Approximate values from a learned model for known or invented materials

Calculations on amorphous In2O3-SiO2-ZnO-MgO (29.3 mol% ZnO, 22 mol% In2O3 and 14.6 mol% MgO, balance SiO2) with ML-r2SCAN+rVV10 (remark: a learned potential made the glass) yield an E_form of -2.25 eV atom⁻¹.
With ML-r2SCAN meta-GGA, we obtain for 6H-SiC(000-1) covered by WIr3 an interfacial energy of 1.08 J m⁻².
With ML-r2SCAN+rVV10, we obtain for a neutral Ba vacancy (V_Ba) in BaCdTe2 (barium cadmium telluride) [I4/mcm, no. 140] (Ba-rich chemical potentials) a ΔEf of 5.94 eV.
Calculations on the Ni-Ru-Al compound Ni4RuAl5 [P4/mmm, no. 123] with ML-r2SCAN meta-GGA yield an intraband plasma frequency of 5.19 eV.
Calculations on ZrO(SO4) [Pnma] with ML-r2SCAN meta-GGA (remark: without LO-TO splitting) yield a highest-frequency Γ mode without LO–TO splitting of 1265 cm-1.
Calculations on a triclinic Te3SeO8(001)/cubic Sn(110) junction with ML-r2SCAN+rVV10 with HSE06 band edges yield an Ev(film) - Ev(substrate) of -3.03 eV.
With ML-r2SCAN+rVV10, we obtain for P63/mmc BaNiO3(10-10) on Fm-3m NdSb(100) (remark: this method failed a lab check) a work of interfacial separation of 0.86 J m⁻².
Calculations on Zr3Si3Pd16Al7 [P4/mmm, no. 123] with ML-r2SCAN meta-GGA yield a bulk modulus B0 of 173 GPa.